These calculated values have been blurred a little, so none is exact.

Method: approximate r2SCAN+rVV10 with HSE06 band edges; property: ΔEc (LaScO3 relative to CuInSe2); structure: the orthorhombic LaScO3(001)/tetragonal CuInSe2(110) interface; value: about 2.70 eV.
Approximate r2SCAN+rVV10 with HSE06 band edges predicts the ΔEc (SrS2 relative to Cd2GeAs4) for the tetragonal SrS2(100)/orthorhombic Cd2GeAs4(100) interface to be 0.5 eV.
Modelling the palmierite-type Sr3V2O8(01-12)/cubic KCl(110) interface with approximate r2SCAN+rVV10 with HSE06 band edges, one finds that the ΔEc (Sr3V2O8 relative to KCl) is -1.23 eV.
In this work, the ΔEc (DyCl3 relative to BaTiO3) for the PuBr3-type DyCl3(001)/orthorhombic perovskite BaTiO3(100) interface (remark: 4f levels left out) at the approximate r2SCAN+rVV10 with HSE06 band edges level is 0.3 eV.
Next is Pmc21 ScAlN2(110) [wurtzite (10-10)] on Pm-3m SrTiO3(110), where approximate r2SCAN+rVV10 with HSE06 band edges puts the ΔEc (ScAlN2 relative to SrTiO3) at 2.46 eV.
Method: approximate r2SCAN+rVV10 with HSE06 band edges; property: ΔEc (SiC relative to NiF2); structure: the SiC(110) (F-43m)/tetragonal NiF2(110) interface; value: -1.47 eV.
What does approximate r2SCAN+rVV10 with HSE06 band edges give for the ΔEc (AgCuS relative to LaNbO4) of the orthorhombic AgCuS(100)/monoclinic LaNbO4(22-1) interface? -1.9 eV.
We report the approximate r2SCAN+rVV10 with HSE06 band edges ΔEc (ZnSnAs2 relative to ScVO4) for the tetragonal ZnSnAs2(101)/tetragonal ScVO4(100) interface as 0.08 eV.
Approximate r2SCAN+rVV10 with HSE06 band edges ΔEc (Sr3SiO relative to Sr2GeSe4) for Pnma Sr3SiO(100) on Ama2 Sr2GeSe4(010): 0.9 eV.
Note that the approximate r2SCAN+rVV10 with HSE06 band edges ΔEc (As2Te3 relative to LaAlO3) for the monoclinic As2Te3(001)/rhombohedral LaAlO3(01-12) interface is about -2.5 eV.
[approximate r2SCAN+rVV10 with HSE06 band edges] The ΔEc (Se relative to Si2N2O) for the trigonal Se(10-10)/orthorhombic Si2N2O(010) interface is about -3.52 eV.
The table lists the approximate r2SCAN+rVV10 with HSE06 band edges ΔEc (Ca3SiO relative to PbCl2) for the orthorhombic Ca3SiO(100)/orthorhombic PbCl2(100) interface as 0.10 eV.
Estimated ΔEc (SrCO3 relative to Zr3GeO8) for the orthorhombic SrCO3(101)/tetragonal Zr3GeO8(001) interface (approximate r2SCAN+rVV10 with HSE06 band edges): about 1.45 eV.
Checked the approximate r2SCAN+rVV10 with HSE06 band edges ΔEc (CsO relative to GaSb) for the orthorhombic CsO(010)/cubic GaSb(111)A interface and got about 1.13 eV.
